Provenance: each value below was estimated by a machine-learned model emulating the named method, and none was calculated or measured. Some random noise has been added.

Entry for Mo in an interstitial position complexed with a Ge atom occupying an Al lattice site in B3 AlAs: estimated HSE06 hybrid DFT pair binding energy (energy cost of separating the pair) for neutral defects = -0.1 eV.
In this work, the binding energy (neutral defects, positive if bound) for V(N)-Sr(B) in cubic BN (No. 216) at the estimated HSE06 hybrid DFT level is about 8.9 eV.
The estimated HSE06 hybrid DFT functional places the binding energy (positive if they attract) (between neutral defects) for a defect pair of a Nb-on-Al substitution and a Si-on-N substitution in wurtzite aluminium nitride (P63mc, No. 186) at 4.3 eV.
The estimated HSE06 hybrid DFT number for the pair binding energy for neutral defects (isolated defects minus complex) of a substitutional titanium impurity at the lanthanum site complexed with a substitutional bismuth impurity at the oxygen site in hexagonal lanthanum(III) oxide (P-3m1, #164) is 3.99 eV.
